Values estimated by a neural network for known or invented materials (not first-principles results).

Formula	Space group	Theory	Bulk modulus B0 [GPa]
VTa7Ni4O24	P1, triclinic	ML-r²SCAN+U	187
Sn2ZnIr2RhY3	Amm2, orthorhombic	ML-DFT (r2SCAN)	120
Y2Mg6SiIrRh17	Pmm2, orthorhombic	ML-DFT (r2SCAN)	175
Ba4Ca6CO12	P21212	ML-DFT (r2SCAN)	87